# ML estimates for materials that may not exist (not simulated directly)

Within ML-DFT-r2SCAN, the La4Rh3/H-terminated diamond (111) metal-semiconductor junction is found to have a specific interface energy γ_i of -0.18 J/m2.
Within ML-DFT-r2SCAN, the MoIr3/InAs (001) metal-semiconductor junction is found to have a specific interface energy γ_i of 1.34 J/m2.